At the ML-r²SCAN level, Y3IrPt2Zn3 (P-62m) shows a shear modulus of 36.0 GPa.

At the ML-r²SCAN level, Y5CoBi2 (Pbam) shows a shear modulus of 35.2 GPa.

According to ML-r²SCAN, Y3Sb2Se (Immm) has a resistivity at 300 K of 21.7 μΩ cm.

According to an ML model of a learned potential, amorphous S67Cr33 oxide has a density of 3.18 g/cm³.

At the ML-r2SCAN+rVV10 with HSE06 band edges level, cubic BaTe(100) with an α-Bi2Ti4O11(20-1) overlayer shows a valence offset (film less substrate) of -2.37 eV.

At the ML-r2SCAN+rVV10 with HSE06 band edges level, the VN(100)/1L PdS2 junction (remark: this method failed a lab check) shows an electron barrier of 0.43 eV.

At the ML-r²SCAN level, the (111) surface of Mg8IrAu7Ta8 (F-43m) shows an adsorption energy of Cl by r2SCAN of -2.63 eV.

At the ML-r2SCAN+rVV10 with HSE06 band edges level, hexagonal ScAl3C3(10-12) with a trigonal Te(10-10) overlayer, coincidence cell 2 shows a valence offset (film less substrate) of 0.51 eV.

According to ML-r2SCAN, without spin-orbit coupling, over all directions, Bi12RuO20 (I23) has an electron effective mass of 1.15 m_e.

According to ML-r²SCAN, a solid solution of lanthanum in nickel at a temperature of 400 K has a free energy of segregation to grain boundaries of -2.19 eV.

At the ML-r²SCAN level, Nd2O2(SO4) (Pmmn) shows a hole mass of 2.63 m_e.

According to ML-r²SCAN, amorphous Ta60Nb15Zr10B15 (remark: a learned potential made the glass) has a formation energy of 0.02 eV/atom.

At the ML-r2SCAN+rVV10 with HSE06 band edges level, orthorhombic CrSBr(001) with a tetragonal Cu2HgSiTe4(001) overlayer shows a valence offset (film less substrate) of 1.42 eV.

At the ML model of a learned potential level, amorphous As28Sb6Te28Se38 shows a density of 4.89 g/cm³.

At the ML-r²SCAN level, an Yb3Si5 contact on 3C-SiC(001) shows an interface energy of 2.03 J/m².

According to ML-r2SCAN+rVV10, the AgNH3I homobilayer (remark: this method failed a lab check) has a work of separation of 0.303 J/m².